Estimated by a model fitted to DFT

When cubic Ta(110)/4H SiC(10-10) is calculated with ML-predicted r2SCAN+rVV10 (remark: this method failed a lab check: work of separation), the ideal work of separation is 3.91 J m-2.

When orthorhombic W$_{2}$C(010)/orthorhombic SrCaGe(001) is calculated with ML-predicted r2SCAN+rVV10 (remark: this method failed a lab check: work of separation), the ideal work of separation is 2.17 J m-2.

We ran ML-predicted r2SCAN+rVV10 on rhombohedral Ge$_{4}$As$_{2}$Te$_{7}$(0001)/rhombohedral B(01-12) and found that its ideal work of separation is 2.21 J m-2.

When hexagonal WB$_{2}$(0001)/cubic Ni$_{3}$Ge(100) is calculated with ML-predicted r2SCAN+rVV10, the ideal work of separation is 6.3 J m-2.

When trigonal SiTe$_{2}$(10-10)/rhombohedral RbYS$_{2}$(10-14) is calculated with ML-predicted r2SCAN+rVV10 (remark: this method failed a lab check: work of separation), the ideal work of separation is 0.3 J m-2.

We ran ML-predicted r2SCAN+rVV10 on cubic ZrN(100)/SiO$_{2}$(100) [I-42d] (remark: this method failed a lab check: work of separation) and found that its ideal work of separation is 2.15 J m-2.

When rhombohedral BiFeO$_{3}$(11-20)/cubic ZnS(110) is calculated with ML-predicted r2SCAN+rVV10, the ideal work of separation is 1.21 J m-2.

When Pm-3m TbZn(111) on P4/mmm NbRu(110) is calculated with ML-predicted r2SCAN+rVV10, the ideal work of separation is 3.45 J m-2.

When the LaB$_{6}$(111) (calcium hexaboride type)/TiN(001) interface is calculated with ML-predicted r2SCAN+rVV10 (remark: this method has passed no lab check, and failed one on pairs that react), the ideal work of separation is 0.96 J m-2.

We ran ML-predicted r2SCAN+rVV10 on orthorhombic NaAlF$_{4}$(010)/monoclinic LiTa$_{3}$O$_{8}$(110) and found that its ideal work of separation is 0.22 J m-2.

When cubic Co$_{2}$MnSi(110)/tetragonal MnAl(001) is calculated with ML-predicted r2SCAN+rVV10, the ideal work of separation is 3.96 J m-2.

We ran ML-predicted r2SCAN+rVV10 on rhombohedral PtCoO$_{2}$(01-12)/cubic TbZn(100) and found that its ideal work of separation is 3.98 J m-2.

When orthorhombic Ni$_{2}$Si(001)/hexagonal SrAg$_{5}$(10-10) is calculated with ML-predicted r2SCAN+rVV10, the ideal work of separation is 2.26 J m-2.

When the MgSiN$_{2}$(100) (β-NaFeO2 type)/Ce(111) interface is calculated with ML-predicted r2SCAN+rVV10 (remark: this method failed its lab check), the ideal work of separation is 2.26 J m-2.

We ran ML-predicted r2SCAN+rVV10 on hexagonal NbAu$_{2}$(11-20)/cubic Rh(111) and found that its ideal work of separation is 4.44 J m-2.

We ran ML-predicted r2SCAN+rVV10 on hexagonal NbAu$_{2}$(10-10)/cubic VIr$_{3}$(111) and found that its ideal work of separation is 5.2 J m-2.

We ran ML-predicted r2SCAN+rVV10 on P-4m2 InGaSb2(100) [zincblende (110)] on R-3m KNdS2(10-14) and found that its ideal work of separation is 0.41 J m-2.

We ran ML-predicted r2SCAN+rVV10 on hexagonal NbB$_{2}$(10-11)/tetragonal Zr$_{3}$Te(110) and found that its ideal work of separation is 4.01 J m-2.

We ran ML-predicted r2SCAN+rVV10 on I-4 Cu2ZnSnSe4(100) on Pm-3m UO3(100) and found that its ideal work of separation is 0.71 J m-2.

We ran ML-predicted r2SCAN+rVV10 on Pm-3m NbIr3(110) on Fm-3m Cu(111) and found that its ideal work of separation is 4.01 J m-2.

When orthorhombic CrSBr(001)/monoclinic As$_{2}$Se$_{3}$(010) is calculated with ML-predicted r2SCAN+rVV10, the ideal work of separation is 0.2 J m-2.

When orthorhombic Mo$_{2}$C(101)/rhombohedral ZrCl$_{2}$(0001) is calculated with ML-predicted r2SCAN+rVV10 (remark: this method failed a lab check: work of separation), the ideal work of separation is 0.51 J m-2.

When cubic CoCr$_{2}$O$_{4}$(110)/orthorhombic PrScO$_{3}$(100) is calculated with ML-predicted r2SCAN+rVV10, the ideal work of separation is 2.99 J m-2.

We ran ML-predicted r2SCAN+rVV10 on orthorhombic Cu$_{3}$Ge(001)/cubic MgAg(111) and found that its ideal work of separation is 2.16 J m-2.

We ran ML-predicted r2SCAN+rVV10 on cubic Ag$_{2}$O(110)/tetragonal AgAlTe$_{2}$(101) and found that its ideal work of separation is 1.16 J m-2.

When rhombohedral Sb(0001)/orthorhombic Ca$_{2}$Si(100) is calculated with ML-predicted r2SCAN+rVV10 (remark: this method failed a lab check: work of separation), the ideal work of separation is 0.68 J m-2.

When hexagonal NiSb(10-11)/cubic MgAg(110) is calculated with ML-predicted r2SCAN+rVV10, the ideal work of separation is 2.02 J m-2.

When tetragonal W$_{5}$Si$_{3}$(110)/hexagonal TaSi$_{2}$(10-10) is calculated with ML-predicted r2SCAN+rVV10, the ideal work of separation is 4.07 J m-2.

We ran ML-predicted r2SCAN+rVV10 on Fm-3m Cu(110) on Pa-3 PtAs2(110) (remark: this method failed a lab check: work of separation) and found that its ideal work of separation is 2.53 J m-2.

We ran ML-predicted r2SCAN+rVV10 on hexagonal Pt$_{2}$Si$_{3}$(0001)/cubic HfRu(110) and found that its ideal work of separation is 4.01 J m-2.

We ran ML-predicted r2SCAN+rVV10 on Fm-3m SrS(100) on Pm-3m Na3OCl(110) and found that its ideal work of separation is 0.53 J m-2.

We ran ML-predicted r2SCAN+rVV10 on Pm-3m PrCd(110) on Amm2 BaTiO3(100) (remark: this method failed a lab check: work of separation) and found that its ideal work of separation is 2 J m-2.